Neural-network predictions for real and hypothetical materials (not simulated directly).

Calculations on the (30-31) surface of SrScZn3Ag4Sn [P6/mmm] with ML-r²SCAN yield a work function of 3.74 eV.

With ML-r²SCAN with HSE06's shift, we obtain for glassy Te45Bi36Fe19 (remark: a learned potential made the glass; this method failed a lab check) an estimated Tauc gap of 1.02 eV.

With ML-HSE06 + SOC, we obtain for the AlP0.5Sb0.5/In0.8125Ga0.1875As heterojunction, pseudomorphic on InP(001) (remark: this method failed a lab check) an electron barrier from the first layer into the second of -0.76 eV.

With ML-r²SCAN, we obtain for monoclinic In3AlLi12N8 [P21/c] an electronic permittivity of 5.21.

Calculations on amorphous Ge56S37Se7 with an ML model of a learned potential yield a density of 3.90 g/cm³.

With ML-r²SCAN with hybrid band edges, we obtain for a-NdNbO4 on a GaN substrate (remark: a learned potential made the glass; this method failed a lab check; 4f levels left out) an electron barrier of 1.27 eV.

Calculations on the In0.6875Al0.3125P/AlAs heterojunction, pseudomorphic on In0.125Al0.875As(001) with ML-HSE06 + SOC (remark: this method failed a lab check) yield an electron barrier from the first layer into the second of -0.13 eV.

With ML-r²SCAN+rVV10 with HSE06 band edges, we obtain for NiAl(110) on MgWO4(010) (wolframite structure) an electron barrier of 0.63 eV.

Calculations on orthorhombic NiHfGe2 [Pnma] with ML-r²SCAN yield a shear modulus of 75 GPa.

With an ML model of a dielectric-dependent hybrid + SOC, we obtain for the BaTiO3/K0.5Na0.5Ta0.5Sb0.5O3 heterojunction, pseudomorphic on SrTiO3(001) (remark: this method failed a lab check) an electron barrier from the first layer into the second of 1.37 eV.

Calculations on the crystalline AgHf/a-HfSiO4 interface with ML-r²SCAN (remark: a learned potential made the glass; this method failed a lab check) yield an effective work function of 3.91 eV.

With ML-r²SCAN, we obtain for glassy Ti72H14Hf14 (1.953 g/cc) (remark: a learned potential made the glass) a static dielectric constant of 15.7.

With ML-r²SCAN, we obtain for a (100)-oriented monoclinic ScAg2SbO5 surface [C2/c] an ionization potential of 5.43 eV.

Calculations on As diffusion via vacancies in hexagonal NbAs [P-6m2] (path: the easiest) with ML-r²SCAN on a learned potential's paths yield a migration barrier of 2.25 eV.

Calculations on the SrSn0.25Ti0.75O3/PbTiO3 heterojunction, pseudomorphic on SrTiO3(001) with an ML model of a dielectric-dependent hybrid + SOC (remark: this method failed a lab check) yield a hole barrier from the first layer into the second of -1.23 eV.

With ML-r²SCAN, we obtain for rhombohedral Mg6Ca6Ba [R3m] a plasma frequency of 3.05 eV.

With ML-r²SCAN with hybrid band edges, we obtain for a-Ca0.6Ge0.4O1.02N0.25 on a 4H-SiC substrate (remark: a learned potential made the glass; this method failed a lab check) an electron barrier of -0.36 eV.

With ML-HSE06, we obtain for monoclinic Mn3Ni11O16 [C2/m] an estimated band gap of 2.35 eV.

Calculations on triclinic InNaRb2H6 [P-1] with ML-r²SCAN yield an energy of formation of -0.20 eV per atom.

With ML-r²SCAN+rVV10, we obtain for monoclinic MoBi2S5Cl2 [C2/m] a shear modulus of 15.2 GPa.

With ML-r²SCAN, we obtain for tetragonal Sn3Mg7O2 [I4mm] a plasma frequency of 3.83 eV.

With ML-r²SCAN+rVV10, we obtain for C10H8Nb2O2S [P-1] a hole mass of 8.9 m_e.

Calculations on a neutral As vacancy in Ac4AsP3 [P1] (As-rich) with ML-r²SCAN+rVV10 yield a defect formation energy of 3.46 eV.

With ML-HSE06, we obtain for W on Mg's site in Mg3WN4 [Pmn21] (remark: further charges may be stable) a transition level above valence band (0/-1) of 4.04 eV.